tetragonal Co$_4$Fe$_3$Ge (I4/mmm), (114) surface; ML-DFT (r2SCAN); NH$_3$ adsorption energy using the regularized-restored SCAN (r²SCAN) functional: -0.86 eV